# Output of a DFT surrogate for materials that may not exist

When a-Ge14Te41Se45 is calculated with ML-r2SCAN with HSE06's shift (remark: a learned potential made the glass; this method failed a lab check), the predicted Eg (Tauc) is 0.95 eV.

We ran ML-r2SCAN with HSE06's shift on a-(ZrO2)0.514(SiO2)0.393(P2O5)0.093 (remark: a learned potential made the glass; this method failed a lab check) and found that its predicted Eg (Tauc) is 5.62 eV.